compound & symmetry & case & functional & remark & result \\
\hline
amorphous Hf80Zn13Cu7 oxide & - & - & ML-r2SCAN with HSE06's shift & a learned potential made the glass; this method failed a lab check & predicted optical gap E$_{opt}$ from Tauc extrapolation 4.69 eV \\
(0001)-oriented RbMg$_{4}$P$_{3}$ surface & R$\bar{3}$m & - & ML-r2SCAN+rVV10 & - & ionisation energy 1.59 eV \\
W$_{2}$Pt$_{3}$ & Immm & W_Pt–Pt_W double antisite, charge: 0 & ML-r²SCAN & - & formation energy of a close antisite pair 1.27 eV \\
Pm$\bar{3}$m ZrRh$_{3}$(111) on Fd$\bar{3}$m Ca$_{2}$Ta$_{2}$O$_{7}$(110) & - & - & ML-r2SCAN+rVV10 & this method failed a lab check & ideal work of separation (W$_{sep}$) 1.24 J m⁻² \\
MoW$_{2}$C$_{3}$ & P4/mmm & - & ML-r²SCAN & - & K$_{0}$ 367 GPa \\
Ge dissolved in Cu at 450 K & - & - & ML-r²SCAN & - & GB segregation free energy -0.40 eV \\
Ga$_{8}$GeTi$_{7}$O$_{28}$ & P1 & - & ML-r²SCAN & - & K$_{0}$ 134 GPa \\
non-crystalline Sr$_{0.54}$Si$_{0.39}$Al$_{0.07}$O$_{1.425}$ & - & - & ML-r²SCAN & a learned potential made the glass & ΔE$_{form}$ -3.18 eV atom⁻¹ \\